triclinic GaPOS3 in No. 1 | ML-r2SCAN (remark: without LO-TO splitting) | highest zone-center phonon frequency: 951 cm-1
trigonal CdZrCl6 in No. 163 | ML-r2SCAN+rVV10 (remark: without LO-TO splitting) | highest zone-center phonon frequency: 338 cm-1
Hf4Al10Ga4C3O18 in R-3m | ML-r2SCAN+U (remark: without LO-TO splitting) | highest zone-center phonon frequency: 940 cm-1
orthorhombic MgBe2Se2S in No. 36 | ML-r2SCAN+rVV10 (remark: without LO-TO splitting) | highest zone-center phonon frequency: 554 cm-1
hexagonal Ti2GeC in No. 194 | ML-r2SCAN (remark: without LO-TO splitting) | highest zone-center phonon frequency: 643 cm-1
orthorhombic CuYSi in No. 62 | ML-r2SCAN (remark: without LO-TO splitting) | highest zone-center phonon frequency: 321 cm-1
triclinic SrNiF6 in No. 2 | ML-r2SCAN (remark: without LO-TO splitting) | highest zone-center phonon frequency: 653 cm-1
monoclinic Ga2Ge2O7 in No. 14 | ML-HSE06 (remark: without LO-TO splitting) | highest zone-center phonon frequency: 1024 cm-1
Sr6PdO8 in Fm-3m | ML-r2SCAN (remark: without LO-TO splitting) | highest zone-center phonon frequency: 476 cm-1
monoclinic YAgAsS2O2 in No. 5 | ML-r2SCAN+rVV10 (remark: without LO-TO splitting) | highest zone-center phonon frequency: 668 cm-1
rhombohedral RbY3(AlO3)4 in No. 155 | ML-r2SCAN (remark: without LO-TO splitting) | highest zone-center phonon frequency: 783 cm-1
cubic CaZn3Ti4O12 in No. 204 | ML-r2SCAN (remark: without LO-TO splitting) | highest zone-center phonon frequency: 755 cm-1
CdGaCl4 in P-42c | ML-r2SCAN (remark: without LO-TO splitting) | highest zone-center phonon frequency: 365 cm-1
monoclinic CdTeF6 in No. 14 | ML-r2SCAN (remark: without LO-TO splitting) | highest zone-center phonon frequency: 580 cm-1
monoclinic Si3As2Se3 in No. 13 | ML-r2SCAN+rVV10 (remark: without LO-TO splitting) | highest zone-center phonon frequency: 507 cm-1
monoclinic Al9Zn4SiSn3As5N12 in No. 8 | ML-r2SCAN (remark: without LO-TO splitting) | highest zone-center phonon frequency: 788 cm-1
HoPtSb in F-43m | ML-r2SCAN (remark: without LO-TO splitting) | highest zone-center phonon frequency: 150 cm-1
NaI2 in Pnna | ML-r2SCAN+rVV10 (remark: without LO-TO splitting) | highest zone-center phonon frequency: 173 cm-1
monoclinic Zn2Al2S5 in No. 4 | ML-r2SCAN (remark: without LO-TO splitting) | highest zone-center phonon frequency: 481 cm-1
tetragonal Ag2HgS2 in No. 96 | ML-HSE06 (remark: without LO-TO splitting) | highest zone-center phonon frequency: 352 cm-1
Ca7GaAg7Sb4As5 in P21/m | ML-r2SCAN+rVV10 (remark: without LO-TO splitting) | highest zone-center phonon frequency: 245 cm-1
hexagonal Pr3WO6Br3 in No. 176 | ML-r2SCAN (remark: without LO-TO splitting) | highest zone-center phonon frequency: 803 cm-1
orthorhombic Ba2ScSb2 in No. 72 | ML-r2SCAN (remark: without LO-TO splitting) | highest zone-center phonon frequency: 223 cm-1
orthorhombic MnScInTe3 in No. 63 | ML-r2SCAN (remark: without LO-TO splitting) | highest zone-center phonon frequency: 235 cm-1
monoclinic Li2Tl2ThS4 in No. 12 | ML-r2SCAN (remark: without LO-TO splitting) | highest zone-center phonon frequency: 398 cm-1
monoclinic ZrSnSi2O7 in No. 5 | ML-r2SCAN (remark: without LO-TO splitting) | highest zone-center phonon frequency: 1025 cm-1
TaTiNiPdAu in P3m1 | ML-r2SCAN (remark: without LO-TO splitting) | highest zone-center phonon frequency: 254 cm-1
Na2Be3H12Pd2Ru3 in P-1 | ML-r2SCAN (remark: without LO-TO splitting) | highest zone-center phonon frequency: 2185 cm-1
CdBeTe2 in C2/m | ML-r2SCAN (remark: without LO-TO splitting) | highest zone-center phonon frequency: 533 cm-1
MgTl6Hg2S6 in P-1 | ML-r2SCAN+rVV10 (remark: without LO-TO splitting) | highest zone-center phonon frequency: 323 cm-1
monoclinic ScYIn2Se4 in No. 10 | ML-r2SCAN+rVV10 (remark: without LO-TO splitting) | highest zone-center phonon frequency: 238 cm-1
orthorhombic Mg3Mn15CoP10 in No. 71 | ML-r2SCAN (remark: without LO-TO splitting) | highest zone-center phonon frequency: 404 cm-1